# Predictions of a model fitted to DFT (not calculations)

With ML-r²SCAN+rVV10, we obtain for 1L-PtSe2 supported on Ni(111) an unrelaxed interfacial cleavage energy of 1.63 J/m^2.
With ML-r²SCAN+rVV10 with HSE06 band edges, we obtain for Mo(110) on top of LaInO3(010) (orthorhombic perovskite structure) an n-type Schottky barrier of 1.09 eV.
With ML-r²SCAN+D3, we obtain for amorphous Ge37Sb24Te39 (remark: a learned potential made the glass) an energy of formation per atom of 0.06 eV atom⁻¹.
With ML-r²SCAN+rVV10 with HSE06 band edges, we obtain for the point defect Mg_{Y} in BaYCuTe3 (space group Cmcm, no. 63) (at the defect's most favorable μ limit) (remark: further charges may be stable) a defect formation energy at mid-gap of 0.14 eV.
Calculations on CuZr4S8 (space group P3m1, no. 156) with ML-r²SCAN yield a ΔHf of -1.64 eV atom⁻¹.
Calculations on melt-quenched amorphous 69.3ZrO2·18.3Al2O3·8.5La2O3·3.9Sc2O3 with ML-r²SCAN with HSE06's shift (remark: a learned potential made the glass; this method failed a lab check) yield an estimated Tauc gap energy ET of 5.33 eV.
Calculations on ZrAl2Ge(101) surface (space group I4/mmm, no. 139) with ML-r²SCAN yield a surface formation energy of 1.33 J/m^2.
With ML-r²SCAN, we obtain for amorphous SiO2/HfO2 with an oxide layer of 50% Lu and 50% Ti (remark: a learned potential made the glass; this method failed a lab check; the HfO2 is largely crystalline) a Vth change of -0.091 V.